Machine-learning estimates, not calculations

Pnma Ca2Si (001)/Pnma BaBr2 (100) interface by estimated r²SCAN+rVV10 -> work of separation per unit area 0.56 J/m2
R-3 CaSnO3 (0001)/I4/mmm SnF4 (001) interface by estimated r²SCAN+rVV10 -> work of separation per unit area 0.37 J/m2
P6/mmm LaCu2 (0001)/P42/mnm RuO2 (100) interface by estimated r²SCAN+rVV10 -> work of separation per unit area 4.18 J/m2
Im-3m Nb (100)/P63/mmc LiO (10-12) interface by estimated r²SCAN+rVV10 (remark: this method failed a lab check: work of separation) -> work of separation per unit area 7.48 J/m2
Pm-3m SrHg (111)/R-3m LiCoO2 (0001) interface by estimated r²SCAN+rVV10 (remark: this method failed a lab check: work of separation) -> work of separation per unit area 1.48 J/m2
Im-3m Cr (100)/P6/mmm YSi2 (10-11) interface by estimated r²SCAN+rVV10 -> work of separation per unit area 2.57 J/m2
R3m Sb2TeSe2 (0001)/P42/mnm MgF2 (101) interface by estimated r²SCAN+rVV10 -> work of separation per unit area 0.24 J/m2
Fd-3m YRh2 (111)/Pnma Ni2Ge (001) interface by estimated r²SCAN+rVV10 -> work of separation per unit area 3.55 J/m2
Fm-3m Al (110)/Pm-3n Mo3Ge (100) interface by estimated r²SCAN+rVV10 -> work of separation per unit area 3.94 J/m2
Pm-3m CsCl (110)/P63/mmc YCuO2 (11-22) interface by estimated r²SCAN+rVV10 -> work of separation per unit area 0.76 J/m2
Pnma TiSi (210)/I4/mmm Ba2HfS4 (001) interface by estimated r²SCAN+rVV10 (remark: this method failed a lab check: work of separation) -> work of separation per unit area 1.17 J/m2
Fm-3m CaTe (100)/Fm-3m BaTe (100) interface by estimated r²SCAN+rVV10 -> work of separation per unit area 0.31 J/m2
Fd-3m LaRh2 (100)/Pbam Ru5Si3 (010) interface by estimated r²SCAN+rVV10 -> work of separation per unit area 3.77 J/m2
Fm-3m TiN(100) on Fm-3m SrF2(111) by estimated r²SCAN+rVV10 (remark: this method failed a lab check: work of separation) -> work of separation per unit area 0.53 J/m2
P-6m2 WC (11-20)/P63/mmc Ti3Al (0001) interface by estimated r²SCAN+rVV10 -> work of separation per unit area 5.92 J/m2
Fm-3m Cu (111)/I41/amd Sn (101) interface by estimated r²SCAN+rVV10 -> work of separation per unit area 2.1 J/m2
interface between Zr (0001) and HfSi2 (101) by estimated r²SCAN+rVV10 (remark: this method has passed no lab check, and failed one on pairs that react) -> interface separation energy 3.46 J/m2
I4/mmm TiH2 (112)/Pm-3m FeRh (100) interface by estimated r²SCAN+rVV10 -> work of separation per unit area 3.22 J/m2
Fm-3m Pd (100)/P-3m1 CaMg2Sb2 (0001) interface by estimated r²SCAN+rVV10 (remark: this method failed a lab check: work of separation) -> work of separation per unit area 2.45 J/m2
Fm-3m Na2O (110)/I-42d CuGaS2 (110) interface by estimated r²SCAN+rVV10 -> work of separation per unit area 1.49 J/m2
I4/mmm TiH2 (101)/Fm-3m LaTe (100) interface by estimated r²SCAN+rVV10 -> work of separation per unit area 1.01 J/m2
Fm-3m PaN (111)/P4/mmm FePt (101) interface by estimated r²SCAN+rVV10 -> work of separation per unit area 4.78 J/m2
Fm-3m VN (100)/Pa-3 RuS2 (100) interface by estimated r²SCAN+rVV10 (remark: this method failed a lab check: work of separation) -> work of separation per unit area 1.34 J/m2
Sc(0001) on Sc-ended ScB2(0001) (aluminium diboride structure) by estimated r²SCAN+rVV10 (remark: this method has passed no lab check, and failed one on pairs that react) -> interface separation energy 2.77 J/m2
I4/mmm CaO2 (001)/I-42m Zr3GeO8 (001) interface by estimated r²SCAN+rVV10 -> work of separation per unit area 0.57 J/m2
Pm-3m HfIr3 (111)/P63/mmc Mg (0001) interface by estimated r²SCAN+rVV10 -> work of separation per unit area 3.06 J/m2
P-3m1 ZrTe2(0001) on Pm-3n Mo3Si(111) by estimated r²SCAN+rVV10 -> work of separation per unit area 1.81 J/m2
Fm-3m Ca (111)/P63/mmc NiSb (10-10) interface by estimated r²SCAN+rVV10 -> work of separation per unit area 2.1 J/m2
Pm-3m HfRu (110)/Fm-3m NbN (100) interface by estimated r²SCAN+rVV10 -> work of separation per unit area 3.22 J/m2
P-6m2 ZrTe(11-20) on P-3m1 PtSe2(0001) by estimated r²SCAN+rVV10 -> work of separation per unit area 1.09 J/m2
R-3m RbLaSe2(10-14) on P212121 GeF2(011) by estimated r²SCAN+rVV10 -> work of separation per unit area 0.59 J/m2
Fm-3m Ir2P (111)/Fm-3m Pd (111) interface by estimated r²SCAN+rVV10 -> work of separation per unit area 3.58 J/m2